Q: What does ML-DFT (r2SCAN) give for the (116) surface of MgW3Os4 (I4/mmm)?
A: The workfunction is 4.61 eV.